Estimates, from a fitted model

# ML-estimated formation enthalpy [eV atom⁻¹]; ML-estimated Debye temperature [kelvin]; ML-estimated bulk modulus [GPa]; ML-estimated highest phonon frequency ω_max [cm⁻¹]; ML-estimated elastic modulus E [gigapascals]
EuBi, -1.1 147 40.5 96.6 48.6
Li2Sc2Ti6Te3O22, -2.7 447 87 890 121
TePd5, -0.22 209 152 204 88
Ba0.8K0.2O2, -2.0 294 61 885 67
TiBe13, -0.16 1081 120 846 291
BrH4Al(SO4)2, -1.6 359 28.1 2713 43.7
Sc1.3Ir2In0.7, -0.8 303 193 274 204
SrRuF6, -2.8 314 49.6 628 63
Sr2CuSO6, -2.3 371 85 1127 96
Ta2Al2PdCl18, -1.5 149 10.2 554 15.4
Eu3Te4 [I-43d], -1.7 171 44.2 140 51
Gd0.79In1.21O3, -2.7 413 158 646 171
Al14CoTe4, -0.27 324 63 394 82
AgTbF4, -3.3 284 87 434 73
BiPt3, -0.13 182 188 163 119
FeAl2S4 (iron thioaluminate), -1.2 366 59 510 78
Co2SbRh, -0.18 313 170 233 162
PrBe13, -0.15 890 111 873 258
Cs4SBr6 [Imm2], -1.5 107 11.3 324 12.9
Ni0.08Mn0.92Al2O4, -3.1 701 200 778 225
Hf2AlN, -1.2 420 180 550 265
K7AgO4, -1.2 265 33.8 406 37.8
CoSbO4, -1.5 571 204 803 270
TlCl3 (thallium trichloride), -0.8 123 12.9 330 16.0